Wherever a method is named below, the value is a machine-learned estimate of what it would give, not a calculation or measurement. Some random noise has been added.

For the complex binding energy for neutral pair from neutral constituents (energy released on pairing) for substitutional Cl on the C site adjacent to interstitial H (Cl_{C}–Hᵢ) in 3C-SiC, the estimated HSE06 hybrid DFT value is 1.6 eV.
With the estimated HSE06 hybrid DFT functional, the binding energy of the complex for neutral defects (positive if bound) for a complex of interstitial Nb and a vacancy on the O sublattice in m-HfO2 works out to about 1.7 eV.
Estimated HSE06 hybrid DFT predicts the pair binding energy (neutral pair from neutral constituents, energy cost of separating the pair) for a Zr–Li defect pair (Zr_{Cu}–Li_{Cu}) in Cu2 O1 (Pn-3m, cubic) to be 0.80 eV.
The entry for the complex formed by sulfur at an interstitial site and ruthenium at an interstitial site (S_i–Ru_i) in α-SnO records the estimated HSE06 hybrid DFT E_b for neutral pair from neutral constituents (energy cost of separating the pair) as 0.93 eV.
Within estimated HSE06 hybrid DFT, the binding energy (positive if they attract) (between neutral defects) for a Pt–Cd defect pair (Ptᵢ–Cd_Sc) in C-type scandia comes to 4.9 eV.
For a defect pair in monolayer WSe<sub>2</sub> with an extra Ru atom on the monolayer next to an adsorbed Cu atom (remark: all defects neutral), estimated HSE06 hybrid DFT gives the defect-pair binding energy as 2.82 eV.
For a system consisting of the Be_Si-Hf_i complex in sinoite (disilicon dinitride oxide), the estimated HSE06 hybrid DFT complex binding energy (positive if bound) for neutral defects is 6.89 eV.
At the estimated HSE06 hybrid DFT level, the E$_{b}$ (isolated defects minus complex) for neutral defects for the $\mathrm{P_{O}}$-$\mathrm{Sc_{i}}$ complex in HfO$_{2}$ (hafnia) (Pca2$_{1}$) is 3.9 eV.
The estimated HSE06 hybrid DFT complex binding energy for neutral defects (energy cost of separating the pair) for the copper–antimony complex (Cu(Mo)–Sb(Mo)) in molybdenite (molybdenum disulfide) (No. 194) is about 0.63 eV.
The estimated HSE06 hybrid DFT prediction for the pairing energy (energy released on pairing) for neutral defects of an As–Na defect pair (AsSb–NaGa) in GaSb (gallium antimonide) is 0.8 eV.
Q: What is the estimated HSE06 hybrid DFT complex binding energy (neutral defects, positive = bound) for Re on Ti's site next to interstitial Sc in rutile TiO2 (P42/mnm)? A: about 1.9 eV.
The estimated HSE06 hybrid DFT value of the E_b (neutral pair from neutral constituents, positive if bound) for interstitial sodium paired with interstitial nickel (Na(i)–Ni(i)) in zinc blende BN is 3.8 eV.
For the barium-germanium pair (Ba_W–Ge_W) in 2H-WSe2, the estimated HSE06 hybrid DFT pair binding energy for neutral pair from neutral constituents (energy cost of separating the pair) is about 1.1 eV.
Property: pair binding energy (positive if bound) for neutral pair from neutral constituents; system: a pair made of platinum incorporated on the hafnium sublattice and indium incorporated on the hafnium sublattice in monoclinic HfZrO$_4$ (Pc, no. 7, ordered alloy phase); estimated HSE06 hybrid DFT value: about 0.7 eV.
In this work, the complex binding energy (neutral defects, isolated defects minus complex) for a pair made of F incorporated on the As sublattice and Ag incorporated on the Ga sublattice (FAs–AgGa) in As1 Ga1 at the estimated HSE06 hybrid DFT level is 2.2 eV.
The estimated HSE06 hybrid DFT prediction for the pairing energy (neutral pair from neutral constituents, positive = bound) of a phosphorus dopant on a sulfur site adjacent to a phosphorus dopant on a tungsten site in 2H-WS₂ (P6₃/mmc) is 0.4 eV.
The estimated HSE06 hybrid DFT data give the association energy (neutral pair from neutral constituents, isolated defects minus complex) for S on Te's site next to interstitial Ta in zinc-blende CdTe (F-43m) as 0.81 eV.
Within estimated HSE06 hybrid DFT, the binding energy (positive if they attract) (between neutral defects) for the complex formed by Ag substituting for Ti and a Sc interstitial in rutile titanium(IV) oxide comes to 5.2 eV.
